Calculated results with some random noise added

| crystal | space group | case | theory | remark | result |
|---|---|---|---|---|---|
| monoclinic HfO2 | - | F in place of one O atom next to S substituting for O | approximate HSE06 | a level of F_O–S_O may be missing | defect-pair binding energy for F_O(0) + S_O(-1) → F_O–S_O(-1) 0.8 eV |
| monoclinic ZrO2 | P21/c | nearest-neighbor pair of substitutional Ge on the Zr sublattice and a Ga_Zr substitution | approximate HSE06 | the host may rearrange around Ga_Zr–Ge_Zr(+2); the host may rearrange around Ga_Zr(+2) | binding energy (positive if they attract) (Fermi level at the host's own trapped hole's level) 0.39 eV |